Surrogate-model predictions

Within ML-r²SCAN, Si interstitial migration in BAs [F-43m, #216] (zinc-blende, q = 0) is found to have a migration barrier of 1.15 eV.
Y-vacancy-assisted migration of Y-site P in Y₂O₃ [Ia-3, #206] (bixbyite, q = -1) was studied in ML-HSE06, where its migration barrier equals 3.08 eV.
Ru interstitial migration in Si (q = +2) was studied in ML-r²SCAN, where its migration barrier equals 1.27 eV.
Within ML-r²SCAN, Te migration by the interstitial mechanism in ZnS [F-43m] (zinc-blende, charge -2) is found to have a migration barrier of 1 eV.